formula	space group	system	functional	surface energy [J/m2]
Sc$_2$Er$_6$Ce$_2$S$_{15}$ (11$\bar{2}$3) surface	R3	-	ML-r²SCAN	0.77
Y2ZrNbOs4	P4/mmm	(201) surface	ML-r²SCAN	2.38
bismuth tantalate (BiTaO$_4$)	P2/c	(021) face	ML-r2SCAN+rVV10	0.84
BaAgAlGe2	I-4m2	(105) surface	ML-r²SCAN	0.66